Estimated by a model fitted to DFT

Task: estimate the ML-predicted DFT-HSE06 result for the F<sub>i</sub>–Be<sub>i</sub> complex in cubic diamond (carbon).
Answer: binding energy (positive if they attract) (Fermi level at mid-gap) 1.92 eV

Task: estimate the surrogate DFT-HSE06 result for the F<sub>i</sub>–Ag<sub>C</sub> complex in 4H-carborundum.
Answer: binding energy (positive if they attract) (Fermi level at the valence band's top) 1.15 eV

Task: estimate the estimated DFT-HSE06 result for the Ge<sub>Ga</sub>–As<sub>Ga</sub> complex in gallium monoarsenide (GaAs).
Answer: binding energy (positive if they attract) (As_Ga(0) + Ge_Ga(+1) → As_Ga–Ge_Ga(+1)) 0.08 eV

Q: What does ML-DFT-HSE06 give for the I<sub>O</sub>–Ca<sub>Zr</sub> complex in m-zirconium(IV) oxide?
A: The binding energy (positive if they attract) (Fermi level at mid-gap) is 1.01 eV.

Q: What does ML-estimated DFT-HSE06 give for the H<sub>i</sub>–In<sub>Mg</sub> complex in magnesium monoxide (MgO)?
A: The binding energy (positive if they attract) (between neutral defects) is 2.77 eV.

Q: What does estimated DFT-HSE06 give for the V<sub>Si</sub>–I<sub>N</sub> complex in β-trisilicon tetranitride?
A: The binding energy (positive if they attract) (I_N(0) + v_Si(-4) → I_N–v_Si(-4)) is 3.45 eV.

Q: What does surrogate DFT-HSE06 give for the Ca<sub>Ga</sub>–Ag<sub>Ga</sub> complex in gallium mononitride (GaN)?
A: The binding energy (positive if they attract) (Fermi level at mid-gap) is -0.2 eV.

Task: estimate the ML-DFT-HSE06 result for the V<sub>Hf</sub>–N<sub>O</sub> complex in baddeleyite-type hafnium(IV) oxide.
Answer: binding energy (positive if they attract) (N_O(-1) + v_Hf(-2) → N_O–v_Hf(-3)) 1.37 eV

Q: What does estimated DFT-HSE06 give for the Zr<sub>Al</sub>–Zn<sub>Al</sub> complex in aluminium nitride (AlN)?
A: The binding energy (positive if they attract) (Fermi level at mid-gap) is 0.67 eV.

Q: What does ML-predicted DFT-HSE06 give for Ca on B's site next to F on N's site in BN (space group F-43m)?
A: The binding energy (positive if they attract) (Ca_B(-1) + F_N(+1) → Ca_B–F_N(0)) is 3 eV.

Task: estimate the ML-predicted DFT-HSE06 result for Ge on In's site next to P on In's site in zinc-blende InP (space group F-43m).
Answer: binding energy (positive if they attract) (between neutral defects) 0.2 eV

Q: What does estimated DFT-HSE06 give for the Be<sub>i</sub>–B<sub>Si</sub> complex in elemental silicon (Si)?
A: The binding energy (positive if they attract) (B_Si(-1) + Be_i(+2) → B_Si–Be_i(+1)) is 1.04 eV.

Q: What does surrogate DFT-HSE06 give for Mg on Ge's site next to a vacancy of Ge in zinc-blende SiGe (space group F-43m) (an ordered alloy)?
A: The binding energy (positive if they attract) (Mg_Ge(0) + v_Ge(0) → Mg_Ge–v_Ge(0)) is 1.47 eV.

Q: What does ML-DFT-HSE06 give for the Mg<sub>Ga</sub>–Lu<sub>Ga</sub> complex in beta-gallium sesquioxide (space group C2/m)?
A: The binding energy (positive if they attract) (Lu_Ga(0) + Mg_Ga(0) → Lu_Ga–Mg_Ga(0)) is 0.1 eV.

Q: What does ML-DFT-HSE06 give for the Mg<sub>Al</sub>–Ag<sub>Al</sub> complex in α-aluminum(III) oxide (space group R-3c)?
A: The binding energy (positive if they attract) (Fermi level at mid-gap) is -0.84 eV.

Q: What does ML-estimated DFT-HSE06 give for Nb on W's site next to Se on S's site in 2H-WS2 (space group P63/mmc)?
A: The binding energy (positive if they attract) (between neutral defects) is -0.06 eV.

Task: estimate the ML-DFT-HSE06 result for the Zr<sub>Zn</sub>–Al<sub>Zn</sub> complex in zinc monoselenide (ZnSe).
Answer: binding energy (positive if they attract) (Al_Zn(+1) + Zr_Zn(+1) → Al_Zn–Zr_Zn(+2)) -0.26 eV

Q: What does ML-predicted DFT-HSE06 give for the H<sub>i</sub>–Mo<sub>Hf</sub> complex in zircon-type hafnium(IV) silicate?
A: The binding energy (positive if they attract) (Mo_Hf(-1) + H_i(+1) → Mo_Hf–H_i(0)) is 1.04 eV.

Task: estimate the ML-predicted DFT-HSE06 result for the Sr<sub>Be</sub>–F<sub>O</sub> complex in bromellite (beryllium monoxide).
Answer: binding energy (positive if they attract) (between neutral defects) 1.65 eV

Task: estimate the ML-estimated DFT-HSE06 result for the N<sub>i</sub>–Te<sub>O</sub> complex in alpha-quartz silicon(IV) oxide.
Answer: binding energy (positive if they attract) (between neutral defects) 0.95 eV

Q: What does ML-estimated DFT-HSE06 give for the Cl<sub>O</sub>–Ce<sub>O</sub> complex in cubic ceric oxide?
A: The binding energy (positive if they attract) (Ce_O(+7) + Cl_O(+1) → Ce_O–Cl_O(+8)) is -0.13 eV.

Task: estimate the ML-predicted DFT-HSE06 result for Sb on Sn's site next to interstitial Cl in rutile SnO2 (space group P42/mnm).
Answer: binding energy (positive if they attract) (Sb_Sn(+1) + Cl_i(+1) + e⁻ → Sb_Sn–Cl_i(+1)) -0.4 eV

Q: What does ML-DFT-HSE06 give for the Mg<sub>La</sub>–Al<sub>La</sub> complex in hexagonal lanthanum sesquioxide?
A: The binding energy (positive if they attract) (Al_La(0) + Mg_La(-1) → Al_La–Mg_La(-1)) is 0.18 eV.

Task: estimate the ML-estimated DFT-HSE06 result for Al on In's site next to C on In's site in bixbyite In2O3 (space group Ia-3).
Answer: binding energy (positive if they attract) (Al_In(+1) + C_In(+2) → Al_In–C_In(+3)) 0.47 eV

Task: estimate the estimated DFT-HSE06 result for the F<sub>i</sub>–Cl<sub>O</sub> complex in cubic yttrium sesquioxide (space group Ia-3).
Answer: binding energy (positive if they attract) (Cl_O(0) + F_i(-1) → Cl_O–F_i(-1)) 0.49 eV

Q: What does surrogate DFT-HSE06 give for the Mn<sub>Zn</sub>–Cl<sub>Te</sub> complex in zinc telluride (ZnTe)?
A: The binding energy (positive if they attract) (Cl_Te(+1) + Mn_Zn(0) → Cl_Te–Mn_Zn(+1)) is 0.41 eV.

Task: estimate the ML-estimated DFT-HSE06 result for interstitial K next to interstitial N in anatase TiO2 (space group I41/amd).
Answer: binding energy (positive if they attract) (K_i(+1) + N_i(0) → K_i–N_i(+1)) 0.14 eV

Task: estimate the surrogate DFT-HSE06 result for the Si<sub>Ge</sub>–In<sub>Ge</sub> complex in quartz-type germanium(IV) oxide.
Answer: binding energy (positive if they attract) (In_Ge(-1) + Si_Ge(0) → In_Ge–Si_Ge(-1)) 0.13 eV

Q: What does ML-predicted DFT-HSE06 give for the F<sub>i</sub>–Lu<sub>Ge</sub> complex in germanium (Ge)?
A: The binding energy (positive if they attract) (Lu_Ge(-1) + F_i(-1) → Lu_Ge–F_i(-2)) is 0.25 eV.

Task: estimate the surrogate DFT-HSE06 result for the S<sub>i</sub>–Re<sub>Mo</sub> complex in 2H-moly disulfide (space group P6<sub>3</sub>/mmc).
Answer: binding energy (positive if they attract) (Re_Mo(+1) + S_i(0) → Re_Mo–S_i(+1)) 0.41 eV

Task: estimate the ML-DFT-HSE06 result for the Si<sub>Hf</sub>–Li<sub>Hf</sub> complex in monoclinic hafnium zirconate (HfZrO<sub>4</sub>) (space group Pc) (an ordered alloy).
Answer: binding energy (positive if they attract) (Li_Hf(-1) + Si_Hf(0) → Li_Hf–Si_Hf(-1)) 1.28 eV

Task: estimate the estimated DFT-HSE06 result for the H<sub>i</sub>–Be<sub>Cd</sub> complex in cadmium(II) telluride (CdTe).
Answer: binding energy (positive if they attract) (Be_Cd(0) + H_i(-1) → Be_Cd–H_i(-1)) 0.38 eV